monolayer PdSe2 on TaN(110) / ML-r2SCAN+rVV10 / work of adhesion W_adh for rigid separation 4.66 J/m2
ScAlO3(100)/CsF(110) / ML-r2SCAN+rVV10 (remark: this method failed a lab check) / ideal work of separation (W_sep) 0.87 J/m2
Si22Ti30Fe48 amorphous alloy / ML-r2SCAN meta-GGA (remark: a learned potential made the glass; the modulus is about 15% above a fully relaxed glass's) / Young modulus 149 GPa
Y2Si2Te7 in P-1, triclinic, (001) surface plane, from the bulk band edges / ML-r2SCAN meta-GGA / ionization energy 5.51 eV